Estimates for ideal, clean interfaces

CuPd(110) deposited on La2SiO5(100) (X1 oxyorthosilicate structure) by estimated r²SCAN+rVV10 (remark: this method failed a lab check: a work of adhesion's change between two substrates) → work of separation 1.1 J/m²
pyroxene-type BiGaO3(010) with a monoclinic Pd5B2(100) overlayer by estimated r²SCAN+rVV10 (remark: this method failed a lab check: work of separation) → work of separation 1.28 J/m²
P4/mbm Nb3B2(100) on Pm-3n V3Sb(110) by estimated r²SCAN+rVV10 → work of separation 5.69 J/m²
tetragonal LaCuOSe(101) with an orthorhombic Si2N2O(110) overlayer by estimated r²SCAN+rVV10 → work of separation 1.34 J/m²
cubic LaSe(100) with a hexagonal Ru(0001) overlayer by estimated r²SCAN+rVV10 → work of separation 2.26 J/m²
fcc Cu(110) with a cubic FeRh(100) overlayer by estimated r²SCAN+rVV10 → work of separation 3.53 J/m²
β-Mo2N(001) with a cubic TiIr3(100) overlayer by estimated r²SCAN+rVV10 → work of separation 4.44 J/m²
cubic BaS(100) with a hexagonal V2AlC(10-10) overlayer by estimated r²SCAN+rVV10 (remark: this method failed a lab check: work of separation) → work of separation 0.76 J/m²
Pm-3m FeRh(110) on Fddd Sc2S3(001) by estimated r²SCAN+rVV10 (remark: this method failed a lab check: work of separation) → work of separation 1.64 J/m²
P63/mmc Ti(10-10) on Cmcm Pd3S(001) by estimated r²SCAN+rVV10 → work of separation 4.49 J/m²
RuAl(110) deposited on WSi-terminated W5Si3(110) (W5Si3 structure) by estimated r²SCAN+rVV10 (remark: this method has passed no lab check, and failed one on pairs that react) → work of separation 4.78 J/m²
Pm-3m SrMg(110) on Pm-3m Sc3InN(100) by estimated r²SCAN+rVV10 → work of separation 1.42 J/m²
cubic ZrB12(110) with a cubic ScB12(110) overlayer by estimated r²SCAN+rVV10 → work of separation 6.03 J/m²
trigonal Sm2O2S(0001) with a cubic ScPt3(100) overlayer by estimated r²SCAN+rVV10 (remark: this method failed a lab check: work of separation) → work of separation 1.77 J/m²
A15 Nb3Au(110) with a fcc Au(111) overlayer by estimated r²SCAN+rVV10 → work of separation 3.9 J/m²
CuAu(101) on BeO(10−10) (wurtzite structure) by estimated r²SCAN+rVV10 (remark: this method failed a lab check: a work of adhesion's change between two substrates) → work of separation 0.54 J/m²
hexagonal ZrB2(10-11) with an orthorhombic W2C(010) overlayer by estimated r²SCAN+rVV10 → work of separation 4.42 J/m²
fcc Au(100) with a cubic FeNi3(100) overlayer by estimated r²SCAN+rVV10 → work of separation 3.42 J/m²
orthorhombic HfSi2(010) with a monoclinic TaSb2(20-1) overlayer by estimated r²SCAN+rVV10 → work of separation 2.42 J/m²
cubic AlP(110) with a cubic Mo3Si(110) overlayer by estimated r²SCAN+rVV10 (remark: this method failed a lab check: work of separation) → work of separation 2.83 J/m²
hexagonal PtSb(10-10) with an orthorhombic Ni3B(001) overlayer by estimated r²SCAN+rVV10 → work of separation 2.53 J/m²
tetragonal AgTaF6(001) with a SiC(110) (F-43m) overlayer by estimated r²SCAN+rVV10 → work of separation 1.36 J/m²
Ir(001) deposited on SrO(110) (rock salt structure) by estimated r²SCAN+rVV10 (remark: this method failed a lab check: a work of adhesion's change between two substrates) → work of separation 1.84 J/m²
orthorhombic Bi2SiO5(100) with a cubic SrMnO3(100) overlayer by estimated r²SCAN+rVV10 → work of separation 2.05 J/m²